Task: estimate the ML-HSE06 with spin–orbit coupling result for Si0.28125Ge0.59375Sn0.125/Si0.6875Ge0.3125 on Ge(001) (remark: this method failed a lab check).
Answer: electron barrier from the first layer into the second -0.53 eV

Q: What does ML-r²SCAN+rVV10 give for the Ta(111)/ML WSSe (S side down) contact?
A: The unrelaxed work of separation is 2.24 J/m².

Task: estimate the ML-r²SCAN+rVV10 result for the PtTe/ML BiOCl contact.
Answer: unrelaxed work of separation 0.23 J/m²

Q: What does ML-r²SCAN with HSE06 band edges give for NbB on top of AlGaAs2(001) (remark: this method failed a lab check)?
A: The electron barrier is 0.92 eV.

Q: What does ML-r²SCAN with HSE06 band edges give for Mg on Li's site in Li3TaO4 (space group C2/c) (remark: further charges may be stable)?
A: The transition level above valence band (+1/0) is 4.96 eV.

Task: estimate the ML-r²SCAN+U result for Ca2NbWO6 (space group C2/m).
Answer: mean electron effective mass 0.95 m_e

Q: What does ML-r²SCAN give for Ge(SeO4)2 (space group P-3) (at 300 K)?
A: The isotopically pure lattice thermal conductivity is 3.9 W/(m K).

Task: estimate the ML-r²SCAN+rVV10 result for amorphous Sb4Nb35S61 (remark: a learned potential made the glass).
Answer: Young's modulus 58 GPa

Q: What does ML-r²SCAN+rVV10 give for Cr2TaW3O12 (space group Pn-3m)?
A: The shear modulus is 128 GPa.

Q: What does ML-DD-RSH-CAM give for a Cu dopant on a Mg site in Mg2Bi2O5 (space group P21/m) (remark: further charges may be stable)?
A: The transition level above valence band (0/-1) is 3.09 eV.

Q: What does ML-r²SCAN+rVV10 give for a-GeO2–CaO–ZnO (40 mol% GeO2, 33 mol% CaO, 27 mol% ZnO) (remark: a learned potential made the glass)?
A: The formation energy is -2.20 eV/atom.

Q: What does ML-r²SCAN give for the (010) face of Ca2NdNbO6 (space group Pc) (remark: 4f levels left out)?
A: The ionization energy is 6.03 eV.

Task: estimate the ML-HSE result for a vacancy on the F sublattice in BaTaF7 (space group P21/m) (remark: further charges may be stable).
Answer: transition level above valence band (+1/0) 6.65 eV

Task: estimate the ML-r²SCAN+rVV10 result for amorphous Ga44Sb7S49 (remark: a learned potential made the glass).
Answer: formation energy -0.56 eV/atom

Task: estimate the ML-r²SCAN result for the (0001) face of TlFeW2O8 (space group P-3m1).
Answer: ionization energy 6.88 eV

Q: What does ML-r²SCAN+rVV10 give for the tetragonal BaS3(001)/hexagonal Al5C3N(0001) interface (remark: this method failed a lab check)?
A: The work of separation is 0.39 J/m².

Task: estimate the ML-r²SCAN result for a neutral vacancy on the O sublattice in Sb2P5O16 (space group Pc) (O-rich).
Answer: formation energy 2.33 eV

Task: estimate the ML-r²SCAN result for a neutral vacancy on the Gd sublattice in Gd5Sb2Ca12 (space group C2/m) (Gd-rich).
Answer: formation energy 1.21 eV

Q: What does ML-HSE06 with spin–orbit coupling give for the In0.125Al0.3125Ga0.5625N/Al0.5625Ga0.4375N heterojunction on a (10−10) GaN substrate (remark: this method failed a lab check)?
A: The electron barrier from the first layer into the second is 0.59 eV.

Q: What does ML-r²SCAN give for LaBiOS2 (space group P4/nmm)?
A: The shear modulus is 25.8 GPa.

Task: estimate the ML-r²SCAN result for Co13Pd2 (space group P21/m).
Answer: plasma frequency 5.61 eV

Task: estimate the ML-r²SCAN result for RhGeSe (space group P21).
Answer: bulk modulus 130 GPa

Task: estimate the ML-r²SCAN+rVV10 with HSE06 band edges result for the IrTe2/ML Bi2Se3 contact (remark: this method failed a lab check).
Answer: electron barrier -0.40 eV

Q: What does ML-r²SCAN+rVV10 give for a-GeO2–Al2O3 (93.6 mol% GeO2, 6.4 mol% Al2O3) (remark: a learned potential made the glass)?
A: The density is 3.57 g/cm³.

Task: estimate the ML-HSE06 on a learned potential's paths result for Pd vacancy migration in PdAuO2 (space group C2/m) (ion charge: 3, path: the easiest).
Answer: migration barrier 1.63 eV

Q: What does an ML model of the study of a defect (r²SCAN+rVV10, against HSE06's band edges, with one trapped carrier's self-interaction removed) give for an Ag dopant on a Cd site in CdAlAsSe (space group R3m) (remark: further charges may be stable)?
A: The defect's formation energy in mid-gap, under the growth that favours it is 0.62 eV.

Task: estimate the ML-r²SCAN result for a neutral Ge vacancy in Fe2Ge36Mo (space group Im-3) (Ge-rich).
Answer: formation energy 1.67 eV

Q: What does ML-r²SCAN+rVV10 with HSE06 band edges give for the VSe2/ML InSe contact (remark: this method failed a lab check)?
A: The electron barrier is 1.05 eV.

Task: estimate the ML-r²SCAN result for the (11-20) face of La6Rh5 (space group P-31c).
Answer: work function 2.63 eV

Q: What does ML-r²SCAN with HSE06's shift give for a-La2O3–HfO2–TeO2–SiO2 (31.6 mol% La2O3, 51.3 mol% HfO2, 11.8 mol% TeO2, 5.3 mol% SiO2) (remark: a learned potential made the glass; this method failed a lab check)?
A: The estimated Tauc gap is 4.52 eV.

Q: What does ML-r²SCAN give for NiBS2 (space group I-42d)?
A: The mean linear thermal expansion at 300 K is 7.4 ppm/K.

Task: estimate the ML-r²SCAN result for amorphous Mo68Te32 oxide (remark: a learned potential made the glass).
Answer: static dielectric constant 19.1